Surrogate-model predictions

* cubic YB12(110) deposited on tetragonal Fe2B(001): estimated r2SCAN+rVV10 ideal work of separation 4.85 J m⁻²
* orthorhombic Ir3Si4(100) deposited on tetragonal PrOCl(001): estimated r2SCAN+rVV10 (remark: this method failed a lab check: work of separation) ideal work of separation 0.46 J m⁻²
* film of Ta(110) on MoO3(100): estimated r2SCAN+rVV10 (remark: this method failed a lab check: a work of adhesion's change between two substrates) ideal work of separation 3.43 J m⁻²
* hexagonal Ru(0001) deposited on rhombohedral RbLaS2(0001): estimated r2SCAN+rVV10 (remark: this method failed a lab check: work of separation) ideal work of separation 0.35 J m⁻²
* rhombohedral Ni3C(01-12) deposited on monoclinic Pd5B2(100): estimated r2SCAN+rVV10 ideal work of separation 3.69 J m⁻²
* tetragonal VNi3(101) deposited on tetragonal Cu2HgGeS4(110): estimated r2SCAN+rVV10 (remark: this method failed a lab check: work of separation) ideal work of separation 3.27 J m⁻²
* hexagonal AuSn(0001) deposited on hexagonal ZnS(10-10): estimated r2SCAN+rVV10 (remark: this method failed a lab check: work of separation) ideal work of separation 0.96 J m⁻²
* Fm-3m AcH2(111) on Pm-3m LaPb3(111): estimated r2SCAN+rVV10 ideal work of separation 1.31 J m⁻²
* Fm-3m Cu(111) on F-43m InSb(110): estimated r2SCAN+rVV10 (remark: this method failed a lab check: work of separation) ideal work of separation 1.5 J m⁻²
* hexagonal Li3P(10-10) deposited on rhombohedral LiCoO2(10-14): estimated r2SCAN+rVV10 ideal work of separation 0.82 J m⁻²
* cubic Nb3Ge(110) deposited on hexagonal Ti2AlC(0001): estimated r2SCAN+rVV10 ideal work of separation 4.15 J m⁻²
* hexagonal V2AlC(0001) deposited on hexagonal Mo2GaC(0001): estimated r2SCAN+rVV10 ideal work of separation 5.86 J m⁻²
* Fm-3m BaF2(110) on Pnnm InS(010): estimated r2SCAN+rVV10 ideal work of separation 0.49 J m⁻²
* orthorhombic Ta5B6(010) deposited on face-centered cubic Pt(111): estimated r2SCAN+rVV10 ideal work of separation 5.76 J m⁻²
* I4/m Zr5Te4(100) on R-3m KLaO2(10-14): estimated r2SCAN+rVV10 (remark: this method failed a lab check: work of separation) ideal work of separation 0.28 J m⁻²
* P-6m2 MoC(11-20) on P6/mmm ThNi2(0001): estimated r2SCAN+rVV10 ideal work of separation 4.28 J m⁻²
* B2 NdHg(100) deposited on tetragonal Ca4Sb2O(001): estimated r2SCAN+rVV10 (remark: this method failed a lab check: work of separation) ideal work of separation 1.12 J m⁻²
* fcc Cu(110) deposited on rhombohedral BiAlO3(11-20): estimated r2SCAN+rVV10 (remark: this method failed a lab check: work of separation) ideal work of separation 1.42 J m⁻²
* film of Ba(110) on MgF2(110): estimated r2SCAN+rVV10 (remark: this method failed a lab check: a work of adhesion's change between two substrates) ideal work of separation 0.57 J m⁻²
* cubic CoGa(110) deposited on tetragonal YB4(100): estimated r2SCAN+rVV10 ideal work of separation 2.47 J m⁻²
* tetragonal MoSi2(101) deposited on monoclinic Pt5Se4(001): estimated r2SCAN+rVV10 ideal work of separation 1.79 J m⁻²
* hexagonal La(0001) deposited on trigonal Co2AlSi2(01-11): estimated r2SCAN+rVV10 ideal work of separation 2.74 J m⁻²
* tetragonal SrGa4(101) deposited on tetragonal Ag2BaGeS4(110): estimated r2SCAN+rVV10 (remark: this method failed a lab check: work of separation) ideal work of separation 1.54 J m⁻²
* P63/mmc Ru(10-10) on P63/mcm Y5Si3(10-10): estimated r2SCAN+rVV10 ideal work of separation 4.37 J m⁻²
* Pnma Ir2Si(010) on I41/a CaMoO4(001): estimated r2SCAN+rVV10 (remark: this method failed a lab check: work of separation) ideal work of separation 0.92 J m⁻²
* tetragonal Sn(100) deposited on hexagonal SrAgP(10-10): estimated r2SCAN+rVV10 (remark: this method failed a lab check: work of separation) ideal work of separation 0.9 J m⁻²
* cubic InSb(110) deposited on orthorhombic LaGaO3(100): estimated r2SCAN+rVV10 ideal work of separation 0.68 J m⁻²
* orthorhombic Zr3AlN(021) deposited on CsCl-type TbMg(100): estimated r2SCAN+rVV10 ideal work of separation 2.74 J m⁻²
* P-6m2 WN(10-10) on P4/nmm AgLaOS(102): estimated r2SCAN+rVV10 (remark: this method failed a lab check: work of separation) ideal work of separation 1.12 J m⁻²
* α-Co2Si(100) deposited on α-Tl(10-11): estimated r2SCAN+rVV10 ideal work of separation 2.21 J m⁻²
* tetragonal YSi2(101) deposited on tetragonal WB(001): estimated r2SCAN+rVV10 ideal work of separation 2.83 J m⁻²
* CdI2-type PdTe2(0001) deposited on hexagonal close-packed Lu(0001): estimated r2SCAN+rVV10 ideal work of separation 2.58 J m⁻²